Rough figures, taken from calculations and perturbed at random

4H-SiC, substitutional Si on the C site and the Sc-on-Si substitution on neighbouring sites by approximate HSE06 => binding energy of the pair in charge state +1 1.72 eV
monoclinic HfO2 (space group P21/c), La_Hf-Lu_Hf complex by approximate HSE06 (remark: the host may rearrange around La_Hf–Lu_Hf(+1); the host may rearrange around La_Hf(+1)) => binding energy (positive if they attract) (La_Hf(+1) + Lu_Hf(0) → La_Hf–Lu_Hf(+1)) 1.5 eV
zinc-blende GaP, magnesium on the gallium site next to a missing gallium atom by approximate HSE06 (remark: Mg_Ga–v_Ga(-1) can rearrange into a lower defect; Mg_Ga–v_Ga can rearrange into a lower defect; v_Ga can rearrange into a lower defect) => reaction energy gain for Mg_Ga(-1) + v_Ga(0) → Mg_Ga–v_Ga(-1) 0.13 eV
wurtzite GaN (space group P63mc), Ge atom occupying a Ga site paired with a Ga vacancy by approximate HSE06 => binding energy (positive if they attract) (between neutral defects) 3.09 eV
wurtzite AlN, one Be atom in place of a host Al atom paired with substitutional Be on the Al site at nearest-neighbour distance by approximate HSE06 => binding energy for Be_Al(-1) + Be_Al(0) → Be_Al–Be_Al(-1) 0.05 eV
zinc-blende GaAs, Zn-on-Ga substitution and the Ga_As substitutional defect on neighbouring sites by approximate HSE06 => pair binding energy at total charge -1 0.78 eV
HfZrO4 (space group Pc), La on the Zr sublattice and Ta occupying one Hf site side by side, an ordered alloy by approximate HSE06 => binding energy of the complex formed via La_Zr(0) + Ta_Hf(+1) → La_Zr–Ta_Hf(+1) 0.54 eV
monoclinic ZrO2, Ge on Zr's site next to Ge on Zr's site by approximate HSE06 => energy released by the reaction Ge_Zr(0) + Ge_Zr(0) → Ge_Zr–Ge_Zr(0) 0.82 eV
bulk hexagonal BN, C_B-C_N complex by approximate HSE06 => binding energy evaluated at the conduction band's bottom 1.12 eV
bixbyite In2O3, Hf substituting for In with F at an interstitial site as its nearest neighbour by approximate HSE06 (remark: Hf_In–F_i can rearrange into a lower defect; F_i can rearrange into a lower defect) => binding energy (Fermi level at the conduction band's bottom) 1.05 eV
β-Si3N4, 1NN complex of a single Si vacancy with an empty N lattice site by approximate HSE06 (remark: v_Si can rearrange into a lower defect) => binding energy of the -1 complex 4.63 eV
zinc-blende BAs, Si on the As sublattice and C substituting for As side by side by approximate HSE06 => binding energy at E_F = the conduction band's bottom -0.43 eV
zinc-blende ZnTe, H_i interstitial beside a Cl_Te substitution by approximate HSE06 => binding energy (positive if they attract) (Cl_Te(+1) + H_i(+1) → Cl_Te–H_i(+2)) -0.38 eV
wurtzite BeO, nearest-neighbor pair of lithium at a beryllium site and boron at a beryllium site by approximate HSE06 => binding energy of the pair in charge state -2 -0.33 eV
germanium, one Si atom in place of a host Ge atom immediately neighbouring the S_Ge substitutional defect by approximate HSE06 => binding energy (positive if they attract) (between neutral defects) 0.24 eV
zinc-blende InP (space group F-43m), Se_P substitution beside an O_P substitution by approximate HSE06 (remark: the host may rearrange around O_P–Se_P(0)) => charge-conserving binding energy for O_P(0) + Se_P(+1) + e⁻ → O_P–Se_P(0) 0.8 eV
diamond cubic Si, Sn on Si's site next to interstitial F by approximate HSE06 => binding energy at E_F = the valence band's top -0.23 eV
zinc-blende CdTe, Ga-on-Cd substitution with a single Na atom replacing Cd as its nearest neighbour by approximate HSE06 => neutral-state association energy 1.7 eV
rutile TiO2, Ga_Ti-V_O pair by approximate HSE06 (remark: sensitive to the host's soft mode) => binding energy (positive if they attract) (Fermi level at the host's own trapped hole's level) 0.24 eV
β-Ga2O3 (space group C2/m), complex of O at an interstitial site and In on the Ga sublattice at nearest-neighbour separation by approximate HSE06 (remark: the host may rearrange around In_Ga–O_i(+2)) => complex binding energy with E_F at the host's own trapped hole's level 0.13 eV
rhombohedral LaAlO3 (space group R-3c), nitrogen in place of one oxygen atom paired with a H_i interstitial by approximate HSE06 => neutral-state association energy 5.1 eV
rutile SnO2, first-neighbour pair formed by Al at a site normally held by Sn and a single Ga atom replacing Sn by approximate HSE06 (remark: the host may rearrange around Al_Sn–Ga_Sn(0)) => binding energy for all-neutral constituents 0.89 eV
zinc-blende SiGe, B at a Si site paired with a Sn atom occupying a Ge site, an ordered alloy by approximate HSE06 (remark: B_Si–Sn_Ge(-1) can rearrange into a lower defect; B_Si(-1) can rearrange into a lower defect; Sn_Ge(0) can rearrange into a lower defect) => neutral-state association energy 0.26 eV
diamond, nearest-neighbor pair of a carbon vacancy and aluminum substituting for carbon by approximate HSE06 => binding energy (positive if they attract) (Fermi level at the valence band's top) 6.56 eV